Machine-learning estimates for possibly hypothetical materials (not calculations):

Y16Zr3Al6Rh8 in P-3m1 by ML-DFT (r2SCAN) → cohesive energy (E_coh) 5.13 eV per atom
LaPS4 in I41/acd by ML-r2SCAN+rVV10 → cohesive energy (E_coh) 4.64 eV per atom
ZnBiPRh in Pmn21 by ML-r2SCAN+rVV10 → cohesive energy (E_coh) 3.60 eV per atom
Na5Al(PO4)2H2 in P-3 by ML-DFT (r2SCAN) → cohesive energy (E_coh) 4.63 eV per atom
H3TaO4 in I-43m by ML-r2SCAN+rVV10 → cohesive energy (E_coh) 5.23 eV per atom
Np4NiTe3 in P2/c by ML-DFT (r2SCAN) → cohesive energy (E_coh) 4.65 eV per atom
RaNbRuO6 in P-31c by ML-DFT (r2SCAN) → cohesive energy (E_coh) 5.80 eV per atom
Sr9Lu3GaN4 in P2/m by ML-r2SCAN+rVV10 → cohesive energy (E_coh) 3.92 eV per atom
CaLaAl3Cu in P6/mmm by ML-DFT (r2SCAN) → cohesive energy (E_coh) 3.85 eV per atom
TiNb2Ge2 in P4/mbm by ML-DFT (r2SCAN) → cohesive energy (E_coh) 5.66 eV per atom
Gd3Sn2Mg3 in P42nm by ML-DFT (r2SCAN) → cohesive energy (E_coh) 3.46 eV per atom
HfNiCuAl in C2/m by ML-DFT (r2SCAN) → cohesive energy (E_coh) 5.09 eV per atom